The numbers that follow are not calculations or measurements: all are machine-learned estimates of what the specified method would give. Some random noise has been added.

When the 1NN complex of the Ag_i defect with the Ag_Ge substitutional defect in SiGe, ordered as zinc blende (the real alloy is random) is treated with ML-predicted HSE06, the pair stabilization energy (energy saved by combining two neutral defects into a neutral complex) is 1.56 eV.
[ML-predicted HSE06] The interstitial-to-cluster binding energy for Ge (Fd-3m) containing interstitial B attached to a vacancy whose nearest neighbours include four Al (remark: all defects neutral) is about 4.5 eV.
The ML-predicted HSE06 result for the cumulative binding energy of a vacancy with three N and one Bi on neighbouring lattice sites in Si (Fd-3m) (remark: all defects neutral) is 9.6 eV.
ML-predicted HSE06 puts the pairwise binding energy for SiGe, ordered as zinc blende (the real alloy is random) containing an extra O atom between lattice sites and Br substituting for Ge as nearest neighbours (remark: all defects neutral) at 2.64 eV.
For the binding energy for one As atom in place of a host Si atom in the first coordination shell of Re at a site normally held by Si in SiGe (remark: all defects neutral), the ML-predicted HSE06 value is about 1.86 eV.
Evaluating the overall cluster binding energy (all species neutral, positive when more stable than the fully separated parts) for the vacancy-centred Be2Sn2V cluster in Ge with ML-predicted HSE06 gives about 2.59 eV.
The entry for the Ga_Si substitutional defect and O on the Si sublattice in adjacent positions in the SiGe, ordered as zinc blende (the real alloy is random) lattice records the ML-predicted HSE06 defect binding energy (pair and separate parts all uncharged, positive means bound) as 1.0 eV.
The defect-pair binding energy (all species neutral, positive for attraction) that ML-predicted HSE06 assigns to Pd on a host lattice site adjacent to the Ga-on-Si substitution in silicon is 0.5 eV.
The full dissociation energy (cost of separating the cluster into a vacancy and individual dopants, all neutral) for a vacancy decorated with three Se on adjacent substitutional sites in Ge, according to ML-predicted HSE06, is 6.9 eV.
For the 1NN complex of one N atom in an interstitial position with Ag at an interstitial site in Ge, the binding energy (neutral pair relative to its separate neutral parts, positive if bound) at the ML-predicted HSE06 level of theory is about 1.4 eV.
Method: ML-predicted HSE06; property: interstitial trapping energy (energy before capture minus energy after, neutral charge states throughout); structure: Si (Fd-3m) containing W at an interstitial site attached to a monovacancy with two Zn substituted in its first shell; value: 2.4 eV.
Here the defect-pair binding energy (all species neutral, positive for attraction) for the nearest-neighbour pair of the Mn_i defect and substitutional Ba on the Ge site in SiGe (F-43m) is given by ML-predicted HSE06 as about 2.2 eV.
Note on Si (Fd-3m) containing a single Nb interstitial attached to the dopant-decorated vacancy Bi4V (remark: all defects neutral): stepwise interstitial binding energy with ML-predicted HSE06 is 0.7 eV.
We consider an extra Zn atom between lattice sites and Fe at a site normally held by Si in adjacent positions in the SiGe, ordered as zinc blende (the real alloy is random) lattice, for which the ML-predicted HSE06 defect binding energy (pair and separate parts all uncharged, positive means bound) is 2.0 eV.
Based on ML-predicted HSE06, the pairing energy (isolated neutral defects minus neutral pair, positive if bound) for substitutional S on the Ge site immediately neighbouring Ru substituting for Ge in Ge is estimated at 1.91 eV.
